Y₂HfZrP₄(101̄7) surface (#166) by ML-DFT (r2SCAN) → specific surface energy 1.18 J/m²